Calculated results with some random noise added

4H-SiC, C at an interstitial site and one H atom in an interstitial position side by side; approximate HSE06; fixed-charge binding energy for C_i(+1) + H_i(-1) → C_i–H_i(0) 3.26 eV
wurtzite GaN (space group P63mc), nearest-neighbor pair of substitutional C on the Ga sublattice and B at a Ga site; approximate HSE06; binding energy with the Fermi level at the valence band's top 0.78 eV
monoclinic HfO2, single Cu interstitial and Al occupying one Hf site side by side; approximate HSE06; energy of the 0/-2 transition above the valence band top 4.72 eV
β-Ga2O3, N_O-N_O pair; approximate HSE06; E_B (neutral) 1.77 eV
alpha-Al2O3 (space group R-3c), nearest-neighbor pair of an O interstitial and Ge in place of one Al atom; approximate HSE06; transition level below conduction band (-1/-3) 1.92 eV
alpha-quartz SiO2 (space group P3221), nearest-neighbor pair of Hf replacing a Si atom and a C_O substitution; approximate HSE06 (remark: C_O–Hf_Si(+3) has rearranged away from the named sites; C_O–Hf_Si(+3) may not be converged; C_O–Hf_Si(+2) may not be converged; the host may rearrange around C_O–Hf_Si(+2); the host may rearrange around C_O–Hf_Si(+3)); +3/+2 level relative to the VBM 0.15 eV
monoclinic ZrO2, complex of one Ca atom in place of a host Zr atom and the N-on-O substitution at nearest-neighbour separation; approximate HSE06; transition level above valence band (+2/+1) 1.56 eV